Surrogate-model predictions

Q: What does ML-predicted DFT-HSE06 give for a Sn–Zr defect pair (Sn_Ga–Zr_Ga) in gallium antimonide (remark: shallow levels aren't counted)?
A: The transition level above valence band (+2/0) is 0.74 eV.

Q: What does estimated DFT-HSE06 give for a W–Fe defect pair (W_Ga–Fe_i) in gallium phosphide (remark: shallow levels aren't counted)?
A: The transition level above valence band (+1/0) is 1.33 eV.

Q: What does estimated DFT-HSE06 give for a Ta–Cu defect pair (Ta_Hf–Cu_i) in polar orthorhombic hafnium oxide (Pca21, orthorhombic) (remark: shallow levels aren't counted)?
A: The transition level above valence band (0/-1) is 4.9 eV.

Task: estimate the surrogate DFT-HSE06 result for a Mg–Cr defect pair (Mg_C–Cr_i) in diamond (carbon) (remark: shallow levels aren't counted).
Answer: transition level above valence band (0/-1) 4.08 eV

Task: estimate the ML-DFT-HSE06 result for a C–C defect pair (C_O–C_O) in quartz-type germanium dioxide (remark: shallow levels aren't counted).
Answer: transition level above valence band (0/-1) 4.76 eV

Q: What does ML-predicted DFT-HSE06 give for a Nb–F defect pair (Nb_Al–F_i) in α-alumina (R-3c, rhombohedral) (remark: shallow levels aren't counted)?
A: The transition level above valence band (+2/+1) is 0.63 eV.

Q: What does ML-estimated DFT-HSE06 give for a Na–W defect pair (Na_Zn–W_Ga) in IGZO (P2/m, monoclinic) (alloy in an ordered configuration) (remark: shallow levels aren't counted)?
A: The transition level above valence band (+1/0) is 2.91 eV.

Q: What does ML-DFT-HSE06 give for a La–Be defect pair (La_Ga–Be_i) in gallium nitride (remark: shallow levels aren't counted)?
A: The transition level above valence band (+2/+1) is 3.18 eV.